Learned estimates of DFT results for materials that may not exist (not first-principles results).

SrCaSeS (P23), temperature: 300 / ML-r²SCAN+rVV10 / isotopically pure average lattice thermal conductivity at 300 K (r2SCAN, BTE): 4.5 W/m·K